All results below come from a machine-learned surrogate that estimates what the named method would give; none is a calculation or measurement. Some random noise has been added.

The estimated r2SCAN+rVV10 number for the work of separation (relaxed separated slabs minus the joined interface, per unit area, with the impurity on its preferred side) of Ag(111) bonded to B-ended W2B(001) (CuAl2 structure) with O impurities at 1.2e15 cm⁻² in between (remark: this method has passed no lab check, and failed one on pairs that react) is about 0.5 J/m2.
For a layer of Ag(111) on a substrate of TiSi-ended Ti5Si3(10-11) (Mn5Si3 structure) with 1.2e15 F atoms per square centimetre sandwiched between them (remark: this method has passed no lab check, and failed one on pairs that react), we find the estimated r2SCAN+rVV10 relaxed separation work to be 0.6 J/m2.
This section concerns Ni(111) on zircon-type HfSiO4(100) with O at 14.0 atoms per nm² trapped beneath the film (remark: not checked against measurements), whose relaxed work of separation (cost per unit area of detaching the film, with the impurity on the more favourable face) in estimated r2SCAN is 0.28 J/m².
Within the estimated r2SCAN approximation, the relaxed separation work for an interface holding an amount of F equivalent to 0.47 ML between Au(111) and WO3(001) (monoclinic tungsten trioxide structure) (remark: not checked against measurements) takes the value 0.5 J/m2.
The value we adopt for the estimated r2SCAN+rVV10 relaxed separation work (lower of the values for leaving the impurity on the film or on the substrate) of the W(110)/niobium monoxide-type NbO(110) interface with a sheet density of 1.1e15 O atoms per cm² (remark: this method has passed no lab check, and failed one on pairs that react) is 2.2 J/m2.
Estimated r2SCAN+rVV10 | BaO-ended cubic perovskite-type BaZrO3(001) covered first with C at a coverage of 1.81 ML and then with Sr(001) (remark: this method failed a lab check: a work of adhesion's change between two substrates) | relaxed film-substrate work of separation | 0.7 J/m2
The relaxed work of separation obtained with estimated r2SCAN for rhombohedral perovskite-type LaAlO3(11-20) covered first with S at a dose of 1.1e15 cm^-2 and then with V(110) (remark: not checked against measurements) is 0.2 J/m².
Note that the estimated r2SCAN interfacial work of separation for the Be(0001)/Ti-ended TiB2(0001) (aluminium diboride structure) boundary decorated with 4.7e14 N atoms per square centimetre (remark: not checked against measurements) is about 3.75 J/m2.
Within the estimated r2SCAN+rVV10 approximation, the relaxed separation work for the Y(0001)/HfC(001) (rock salt structure) boundary decorated with 7.5 P atoms per square nanometre (remark: this method has passed no lab check, and failed one on pairs that react) takes the value 1.8 J/m².
For the impurity-modified work of separation for Ta(110) in contact with β-gallia-type Al2O3(100) across an interface containing B at a coverage of 0.67 ML (remark: this method failed a lab check: a work of adhesion's change between two substrates), the estimated r2SCAN+rVV10 value is about 0.9 J/m².
For W(110) on Fe2P-type Pd2Si(10-11) with P at 0.58 monolayer coverage trapped beneath the film (remark: not checked against measurements), the estimated r2SCAN interfacial work of separation (both surfaces relaxed, impurity retained by the one that binds it more strongly) is 1.50 J/m2.
With exchange and correlation described by estimated r2SCAN+rVV10, the impurity-modified work of separation for an interface holding a sheet density of 1.4e15 H atoms per cm² between NiAl(110) and Ta2C(01-11) (anti-CdI2 structure) (remark: this method has passed no lab check, and failed one on pairs that react) is 2.0 J/m2.
The work of separation for the Re(0001)/TiC(110) (rock salt structure) stack with 7.6 atoms of F per square nanometre between the layers (remark: not checked against measurements), according to estimated r2SCAN, is 1.4 J/m².
Entry for a layer of Cr(110) on a substrate of PbWO4(101) (scheelite structure) with an amount of Cr equivalent to 1/3 ML sandwiched between them (remark: this method failed a lab check: a work of adhesion's change between two substrates): estimated r2SCAN+rVV10 relaxed interfacial work of separation = about 1.9 J/m2.
